A fitted model's guesses for known or invented materials (not first-principles results).

Q: What does ML-r²SCAN+rVV10 give for non-crystalline NbSiOxNy (Nb:Si = 97:3, O:N = 50:50) (remark: a learned potential made the glass)?
A: The density is 4.95 g/cm³.

Task: estimate the ML-DFT (r2SCAN) result for the Sc₄AlO(021) surface (Cmcm).
Answer: surface energy 1.37 J/m²

Q: What does ML-r²SCAN+rVV10 with HSE06 band edges give for the Pm-3m PrMg(100)/Cmcm TlI(010) contact (remark: this method failed a lab check; 4f levels left out)?
A: The electron barrier is 0.56 eV.

Q: What does ML-DFT (r2SCAN) give for lithium thiogallate (I-42d) (temperature: 300)?
A: The mean lattice thermal conductivity with one isotope of each element at 300 K by the Boltzmann equation in r2SCAN is 15.2 W/(m K).

Task: estimate the ML-DFT (r2SCAN) result for Y₂Pt₃Si (P-1).
Answer: plasma frequency 2.92 eV

Q: What does ML-r²SCAN+rVV10 with HSE06 band edges give for the Cmcm La₃TaO₇(100)/I4₁/amd ThCl₄(101) interface?
A: The valence offset (film less substrate) is 2.46 eV.

Q: What does ML-DFT (r2SCAN) give for Ni₃MoN₄ (Pmn2₁) (remark: without LO-TO splitting)?
A: The highest zone-center phonon frequency is 838 cm⁻¹.

Q: What does ML-r²SCAN+rVV10 give for R-3m Sb(0001)/I4/mmm Ba₄As₂O(001) (remark: this method failed a lab check)?
A: The work of separation is 0.51 J/m².

Task: estimate the ML-DFT (r2SCAN) result for Zr₂TiInB₄ (P-6m2).
Answer: resistivity at 300 K 16.7 μΩ cm

Q: What does ML-r²SCAN with HSE06 band edges give for an As-for-Se substitution in wurtzite-stannite copper zinc silicon selenide (remark: further charges may be stable)?
A: The transition level above valence band (0/-1) is 0.53 eV.

Task: estimate the ML-hybrid DFT (HSE06) result for the HgCd₄Te₅(11-20) surface (R3m) (from the bulk band edges).
Answer: ionization potential 5.57 eV

Task: estimate the ML-DD-RSH-CAM result for the O vacancy in Si(TeO₃)₂ (P2₁/c) (remark: further charges may be stable).
Answer: transition level above valence band (+1/0) 3.48 eV